Estimated by a model fitted to DFT

## hexagonal Hf(10-10)/tetragonal Ni3P(110) junction
ML-r2SCAN+rVV10 results
work of separation: 4 J/m²

## α-Al(100)/cubic LiCl(100) junction
ML-r2SCAN+rVV10 results
remark: this method failed a lab check: work of separation
work of separation: 0.25 J/m²

## Pb(111) on CeO2(110) (fluorite structure)
ML-r2SCAN+rVV10 results
remark: this method failed a lab check: a work of adhesion's change between two substrates
work of separation: 0.92 J/m²

## hexagonal Tm(0001)/orthorhombic RuAs2(010) junction
ML-r2SCAN+rVV10 results
remark: this method failed a lab check: work of separation
work of separation: 3.48 J/m²